formula; symmetry; functional; result
YAl5CrSiIr5; R3; ML-r2SCAN meta-GGA; plasma frequency 2.18 eV
SrCa3Ir; C2/m; ML-r2SCAN meta-GGA; plasma frequency 2.53 eV
Ba2Ca6CrSi5; P-6m2; ML-r2SCAN meta-GGA; plasma frequency 1.09 eV
Mn5CuSn2; I4/mcm; ML-r2SCAN meta-GGA; plasma frequency 2.77 eV
ScSb2RhAu6Se9; P-43m; ML-r2SCAN meta-GGA; plasma frequency 1.25 eV
Ca3Sr2Au4Cu2; P-3m1; ML-r²SCAN+rVV10; plasma frequency 3.72 eV
Ba6MgInSi2Ir2; Pmn21; ML-r2SCAN meta-GGA; plasma energy in r2SCAN 1.72 eV
MoCrSi4; I41/amd; ML-r2SCAN meta-GGA; plasma frequency 1.63 eV
ordered LaMg1.5Zn1.5; R3m; ML-r2SCAN meta-GGA; plasma frequency 3.32 eV
La3Al6NiSb; Cmcm; ML-r2SCAN meta-GGA; plasma energy in r2SCAN 2.39 eV
CaMg9Ag2; I41/amd; ML-r2SCAN meta-GGA; plasma frequency 3.82 eV
Zn6Te3Ga; R-3m; ML-r2SCAN meta-GGA; plasma frequency 3.31 eV
Lu3C2Sb; I4mm; ML-r2SCAN meta-GGA; plasma frequency 3.84 eV
Nb3Co4Ge2Si2; Immm; ML-r2SCAN meta-GGA; plasma frequency 2.15 eV
Sc6Fe2Tl; Immm; ML-r2SCAN meta-GGA; plasma frequency 1.52 eV
MnPd6Zn3; P21/m; ML-r2SCAN meta-GGA; plasma frequency 3.89 eV